ML estimates.

We ran ML-r²SCAN+rVV10 on HgBe3Se4 (space group P63mc, no. 186) and found that its compression modulus is 74 GPa.
When Rh3Bi2 (space group C2/m, no. 12) is calculated with ML-r²SCAN+rVV10, the compression modulus is 132 GPa.
We ran ML-r2SCAN on PrY2Pd11 (space group C2, no. 5) and found that its compression modulus is 138 GPa.
When Sr3Al2Ga3Fe2Si4Ag (space group I4mm, no. 107) is calculated with ML-r²SCAN+rVV10, the compression modulus is 74 GPa.